Compound & Space group & System & Functional & Remark & Result \\
\hline
monolayer α-In2Se3 (octahedral In down) on W(100) & - & - & ML-r²SCAN+rVV10 & - & rigid work of separation 5.52 J/m2 \\
TbOI & P4/nmm & - & ML-HSE06 & 4f levels left out & estimated E_gap 4.51 eV \\
BaZr(BO3)2 & P21/m & at 300 K & ML-r2SCAN & - & lattice thermal conductivity κ_l in the absence of isotopic disorder 1.90 W/(m K) \\
La2SnS & I41/amd & - & ML-r2SCAN & - & B_0 60 GPa \\
Ge8Se7S & P-1 & neutral Se vacancy defect, Se-rich conditions & ML-r²SCAN+rVV10 & - & ΔE_f 2.39 eV \\
AlPbOx glass (Al:Pb = 79:21) & - & - & ML-r²SCAN with HSE06's shift & a learned potential made the glass; this method failed a lab check & estimated optical gap E_opt from Tauc extrapolation 4.06 eV \\
amorphous Fe oxynitride with 42% N & - & - & ML-r²SCAN+rVV10 & a learned potential made the glass & gravimetric density 5.35 g/cm^3 \\
(11-21)-oriented Mo2P surface & P-62m & - & ML-r2SCAN & - & specific surface energy 1.72 J/m2 \\
BiNiIO6 & P-31c & - & ML-HSE06 & - & electronic contribution to the dielectric constant 4.64 \\
YTaGa2Au2 & P6222 & - & ML-r2SCAN & - & shear modulus of elasticity 59 GPa \\
Sr0.63Ba0.19W0.18Ox glass & - & - & ML-r²SCAN+rVV10 & a learned potential made the glass & gravimetric density 5.21 g/cm^3 \\
(001)-oriented Bi3Se2 surface & Pmma & - & ML-r2SCAN & - & specific surface energy 0.15 J/m2 \\